## Na₂VAs₂ [Ibam, No. 72], O dopant on an As site (O_As)
ML-HSE06 results
remark: further charges may be stable
donor level (0/+) above Ev: 0.39 eV

## BaMg₂As₂ [P3̄m1, No. 164], Dy dopant on a Ba site (Dy_Ba)
ML-r2SCAN+rVV10 with HSE06 band edges results
remark: further charges may be stable; 4f levels left out
donor level (0/+) above Ev: 1.66 eV